Machine-learning estimates, not calculations

Q: What does ML-predicted HSE06 give for the Be_i-V_Y complex in cubic yttria (Ia-3)?
A: The E_bind (positive means attraction) for V_Y (q = -3) + Be_i (q = 0) -> (V_Y-Be_i) (q = -3) is 0.99 eV.

Q: What does surrogate HSE06 give for the Sn_Si-Ag_Si complex in silicon-I (remark: shallow levels aren't counted)?
A: The charge-state transition level (0/-1) referenced to the VBM is 0.77 eV.

Task: estimate the estimated HSE06 result for Zn on Ga's site next to interstitial C in zinc-blende GaAs (F-43m).
Answer: E_bind (positive means attraction) for neutral pair from neutral constituents 0.92 eV

Task: estimate the ML-HSE06 result for the Ti_Al-Fe_Al complex in α-aluminum oxide (R-3c) (remark: shallow levels aren't counted).
Answer: charge-state transition level (+1/0) referenced to the VBM 3.55 eV

Task: estimate the ML-HSE06 result for the Y_Si-Ti_Si complex in beta-silicon nitride.
Answer: E_bind (positive means attraction) for Ti_Si (q = -2) + Y_Si (q = -1) -> (Ti_Si-Y_Si) (q = -3) -0.87 eV

Q: What does ML-predicted r²SCAN give for La interstitial migration in tetragonal tin monoxide (charge state +3)?
A: The migration barrier is 1.17 eV.

Q: What does ML-HSE06 give for W on Ga's site next to interstitial Ga in beta-Ga2O3 (C2/m) (remark: shallow levels aren't counted)?
A: The charge-state transition level (0/-1) referenced to the VBM is 4.11 eV.

Task: estimate the ML-estimated HSE06 result for the Be_i-Sn_C complex in cubic diamond (carbon).
Answer: E_bind (positive means attraction) for Sn_C (q = 0) + Be_i (q = +1) -> (Sn_C-Be_i) (q = +1) 0.14 eV

Task: estimate the ML-predicted HSE06 result for Al on W's site next to interstitial O in 2H-WSe2 (P63/mmc) (remark: shallow levels aren't counted).
Answer: charge-state transition level (0/-1) referenced to the VBM 0.32 eV

Q: What does estimated HSE06 give for O on C's site next to Sb on C's site in 4H-SiC (P63mc) (remark: shallow levels aren't counted)?
A: The charge-state transition level (+3/+1) referenced to the VBM is 1.28 eV.

Task: estimate the ML-HSE06 result for Sb migration by the vacancy mechanism in AlN (P63mc) (wurtzite, on Al's site, paired with a vacancy of Al, charge -3).
Answer: migration barrier 2.69 eV

Q: What does ML-HSE06 give for the Mn_Hf-Lu_Hf complex in ferroelectric orthorhombic hafnia (remark: shallow levels aren't counted)?
A: The charge-state transition level (-3/-4) under the CBM is 1.01 eV.

Task: estimate the ML-HSE06 result for interstitial Li next to interstitial O in HfZrO4 (Pc) (an ordered alloy) (remark: shallow levels aren't counted).
Answer: charge-state transition level (+1/-1) referenced to the VBM 2.04 eV

Task: estimate the estimated HSE06 result for K on Si's site next to O on Si's site in HfSiO4 (I41/amd) (remark: shallow levels aren't counted).
Answer: charge-state transition level (+3/+2) referenced to the VBM 0.68 eV

Q: What does surrogate HSE06 give for Y on Ga's site next to interstitial O in wurtzite GaN (P63mc) (remark: shallow levels aren't counted)?
A: The charge-state transition level (+1/0) referenced to the VBM is 0.37 eV.

Task: estimate the surrogate HSE06 result for the O_i-Cu_Si complex in quartz (silica) (P3221) (remark: shallow levels aren't counted).
Answer: charge-state transition level (-1/-2) referenced to the VBM 4.2 eV

Task: estimate the ML-predicted HSE06 result for Mg on Zr's site next to interstitial O in monoclinic ZrO2 (P21/c) (remark: shallow levels aren't counted).
Answer: charge-state transition level (-2/-4) referenced to the VBM 2.93 eV

Q: What does ML-predicted HSE06 give for the F_i-Si_O complex in IGZO (P2/m) (alloy with ordered site occupancy)?
A: The E_bind (positive means attraction) for Si_O (q = 0) + F_i (q = -1) -> (Si_O-F_i) (q = -1) is 1.01 eV.

Q: What does ML-estimated HSE06 give for the C_O-Be_Sn complex in rutile tin dioxide?
A: The E_bind (positive means attraction) for Fermi level at the valence band maximum is 3.43 eV.

Task: estimate the ML-r²SCAN result for N interstitial migration in wurtzite zinc oxide (charge state -1).
Answer: migration barrier 1.56 eV

Task: estimate the estimated HSE06 result for the N_i-Sn_Ge complex in α-quartz germania.
Answer: E_bind (positive means attraction) for Fermi level in the middle of the gap 0.16 eV

Q: What does ML-estimated HSE06 give for the F_i-N_O complex in anatase (titanium dioxide) (remark: shallow levels aren't counted)?
A: The charge-state transition level (+4/-2) referenced to the VBM is 2.27 eV.

Task: estimate the ML-predicted HSE06 result for Li on In's site next to P on O's site in bixbyite In2O3 (Ia-3).
Answer: E_bind (positive means attraction) for neutral pair from neutral constituents 4.71 eV

Task: estimate the estimated HSE06 result for the V_O-Ge_Mg complex in magnesium oxide (Fm-3m).
Answer: E_bind (positive means attraction) for Ge_Mg (q = +2) + V_O (q = +1) -> (Ge_Mg-V_O) (q = +3) -0.63 eV